Surrogate-model predictions

* monoclinic TaSb2(10-1) on tetragonal Mo5Ge3(101): surrogate r2SCAN+rVV10 work of separation 2.13 J/m²
* P63/mmc Tl(0001) on I4/mcm Hf2Si(211): surrogate r2SCAN+rVV10 work of separation 1.77 J/m²
* α-V3S(110) on tetragonal Nb3Si2(100): surrogate r2SCAN+rVV10 work of separation 3.56 J/m²
* orthorhombic Ir2Si(010) on orthorhombic Nb3B4(001): surrogate r2SCAN+rVV10 work of separation 4.98 J/m²
* B2 YAg(110) on orthorhombic NiSi(111): surrogate r2SCAN+rVV10 work of separation 2.89 J/m²
* R3m NiS(02-21) on Imma Ca3GeO(121): surrogate r2SCAN+rVV10 (remark: this method failed a lab check: work of separation) work of separation 1.78 J/m²
* cubic TmAu(110) on tetragonal V3B2(110): surrogate r2SCAN+rVV10 work of separation 3.3 J/m²
* bcc Ta(100) on orthorhombic Nb2B3(111): surrogate r2SCAN+rVV10 work of separation 4.44 J/m²
* R-3m Bi2Te3(0001) on R-3m Bi2Te2Se(0001): surrogate r2SCAN+rVV10 work of separation 0.3 J/m²
* rutile RuO2(100) on trigonal TiSe2(0001): surrogate r2SCAN+rVV10 work of separation 0.35 J/m²
* tetragonal InGaSb2(100) [zincblende (110)] on cubic K2Pt(110): surrogate r2SCAN+rVV10 work of separation 0.81 J/m²
* cubic CoGa(110) on hexagonal Ti3Se4(10-10): surrogate r2SCAN+rVV10 work of separation 1.57 J/m²